{"formula": "Rb2NaNi2F7", "sg": "I4/mmm", "xc": "ML-HSE", "predicted direct band gap [eV]": 6.43}
{"formula": "Mo4(P4O13)(PO4)(P2O7)", "sg": "#2", "xc": "ML-HSE", "predicted direct band gap [eV]": 1.21}
{"formula": "Li2CeCrF8", "sg": "#2", "xc": "ML-r²SCAN+U", "predicted direct band gap [eV]": 1.58}
{"formula": "CaBiAlO5", "sg": "C2/c", "xc": "ML-HSE", "predicted direct band gap [eV]": 3.15}
{"formula": "Mn2MoO9", "sg": "#4", "xc": "ML-r²SCAN+U+rVV10", "predicted direct band gap [eV]": 1.36}
{"formula": "RaYAgS3", "sg": "#12", "xc": "ML-r²SCAN", "predicted direct band gap [eV]": 1.44}
{"formula": "NaAuSe5", "sg": "#72", "xc": "ML-HSE", "predicted direct band gap [eV]": 1.62}
{"formula": "CaScBO4", "sg": "#11", "xc": "ML-r²SCAN", "predicted direct band gap [eV]": 4.33}
{"formula": "RbAgThS3", "sg": "#63", "xc": "ML-HSE", "predicted direct band gap [eV]": 3.46}
{"formula": "SrSeO4", "sg": "Pbcn", "xc": "ML-r²SCANh", "predicted direct band gap [eV]": 5.44}
{"formula": "YBiS3", "sg": "#62", "xc": "ML-HSE", "predicted direct band gap [eV]": 2.45}
{"formula": "Hg3BeS4", "sg": "I-42m", "xc": "ML-GW (G₀W₀@r²SCAN)", "predicted direct band gap [eV]": 1.41}
{"formula": "Hf2ZrS6", "sg": "#12", "xc": "ML-r²SCAN+rVV10", "predicted direct band gap [eV]": 1.56}
{"formula": "C11H8KCl5O3", "sg": "#2", "xc": "ML-r²SCAN+rVV10", "predicted direct band gap [eV]": 3.82}
{"formula": "Rb3Y2US6", "sg": "#12", "xc": "ML-r²SCAN+rVV10", "predicted direct band gap [eV]": 0.29}
{"formula": "C24H22Mn3N28", "sg": "#5", "xc": "ML-HSE", "predicted direct band gap [eV]": 2.08}
{"formula": "K3MgHP2O8", "sg": "C2/m", "xc": "ML-HSE", "predicted direct band gap [eV]": 7.11}
{"formula": "BiMnO2F", "sg": "#9", "xc": "ML-r²SCAN+rVV10", "predicted direct band gap [eV]": 1.68}
{"formula": "ordered Ba0.5Sr0.5TaAsO6", "sg": "#55", "xc": "ML-HSE", "predicted direct band gap [eV]": 4.60}
{"formula": "FrKS", "sg": "Pnma", "xc": "ML-rev-vdW-DF2", "predicted direct band gap [eV]": 2.01}
{"formula": "Bi2CoMnO6", "sg": "#146", "xc": "ML-HSE", "predicted direct band gap [eV]": 2.27}
{"formula": "Li2FeO2", "sg": "#164", "xc": "ML-r²SCAN+U", "predicted direct band gap [eV]": 3.09}
{"formula": "Mg4SnSe2S3", "sg": "#166", "xc": "ML-r²SCAN", "predicted direct band gap [eV]": 1.88}
{"formula": "ordered Mg0.5Cd0.5SiP2", "sg": "#17", "xc": "ML-r²SCAN+rVV10", "predicted direct band gap [eV]": 1.69}